Properties predicted by machine learning for materials that may not exist (not simulated directly)

1. hexagonal C6LiN9Rb2 (space group P6_3/m, no. 176): ML-r²SCAN electron mass (in the ab plane) 0.9 m_e
2. rhombohedral AgF6Tl2V (space group R-3m, no. 166): ML-r2SCAN+U electron mass (in the ab plane) 15 m_e
3. rhombohedral Cr3GeK3O8 (space group R-3m, no. 166): ML-r2SCAN+U electron mass (in the ab plane) 1.2 m_e
4. tetragonal CsI4SeTl (space group P4/mmm, no. 123): ML-r2SCAN+rVV10 electron mass (in the ab plane) 0.4 m_e
5. Hf(HPaO3)2 (space group P-3m1): ML-r2SCAN+rVV10 electron mass (in the ab plane) 7 m_e
6. LaMnClO6 (space group P42nm): ML-r²SCAN electron mass (in the ab plane) 5 m_e
7. Ba2Mn2OSe2Cl2 (space group I4/mmm): ML-r²SCAN electron mass (in the ab plane) 0.6 m_e
8. rhombohedral P10PbZn4 (space group R3m, no. 160): ML-r²SCAN electron mass (in the ab plane) 0.27 m_e